Surrogate-model predictions

α-quartz silicon dioxide, Sc_Si–K_i center by ML-DFT-HSE06 => pair binding energy for Sc_Si^0 + K_i^+ -> (Sc_Si–K_i)^+ (positive = bound) 0.76 eV
4H-carborundum, Cl_C–S_C center by ML-predicted DFT-HSE06 (remark: shallow levels aren't counted) => (4+/3+) level relative to the valence band maximum 1.08 eV
diamond cubic Si [Fd-3m], Ti on Si's site next to interstitial Mn by estimated DFT-HSE06 => pair binding energy for neutral pair from neutral constituents (positive = bound) 0.4 eV
diamond-cubic carbon, As_i diffusion, charge state +1 by ML-predicted DFT-r2SCAN => migration barrier 4.57 eV
wurtzite GaN [P63mc], Cd on Ga's site next to Na on Ga's site by ML-DFT-HSE06 => pair binding energy for Fermi level at the valence band maximum (positive = bound) 0.58 eV
α-quartz germanium oxide, Mn_Ge–N_O center by estimated DFT-HSE06 => pair binding energy for Fermi level at the host's own trapped hole's level (positive = bound) -0.43 eV
hafnium zirconate [Pc, #7], La_Hf–Li_i center, ordered mixed crystal by ML-estimated DFT-HSE06 (remark: shallow levels aren't counted) => (2-/3-) level relative to the valence band maximum 5.53 eV
monoclinic hafnium dioxide, Nb_Hf–W_Hf center by estimated DFT-HSE06 (remark: shallow levels aren't counted) => (3+/2+) level relative to the valence band maximum 2.67 eV